{"compound": "monoclinic TaMoO5", "space_group": "C2/c, no. 15", "method": "ML-HSE06", "high-frequency dielectric constant": 5.83}
{"compound": "orthorhombic Ba2ZnFe2C2O10", "space_group": "Ama2, no. 40", "method": "ML-r2SCAN", "ion-clamped dielectric constant (r²SCAN)": 3.82}
{"compound": "tetragonal BaLaAlO4", "space_group": "I4mm, no. 107", "method": "ML-r2SCAN", "high-frequency dielectric constant": 4.18}
{"compound": "Mg2CdZnS4", "space_group": "I-42m", "method": "ML-r2SCAN", "ion-clamped dielectric constant (r²SCAN)": 4.53}
{"compound": "monoclinic NiSiO3", "space_group": "C2/c, no. 15", "method": "ML-r²SCAN+U and HSE06", "high-frequency dielectric constant": 3.14}
{"compound": "LiTlBr4", "space_group": "I41/a", "method": "ML-r2SCAN", "ion-clamped dielectric constant (r²SCAN)": 3.90}
{"compound": "triclinic Sr2MgHg2GeWO9", "space_group": "P-1, no. 2", "method": "ML-r2SCAN", "high-frequency dielectric constant": 4.28}
{"compound": "orthorhombic SiP2", "space_group": "Pbam, no. 55", "method": "ML-HSE06", "high-frequency dielectric constant": 8.2}